ML estimates (not simulated directly)

## VCrGa in P3m1
ML-r2SCAN results
spin polarisation at Fermi level: -2 %

## tetragonal YSc2Ru2 in P4/mbm
ML-r2SCAN results
spin polarisation at Fermi level: 6 %

## tetragonal VRuIr6 in P4/mmm
ML-r2SCAN results
spin polarisation at Fermi level: 12 %

## monoclinic Mn2GeS4 in P2/m
ML-r2SCAN results
spin polarisation at Fermi level: 29 %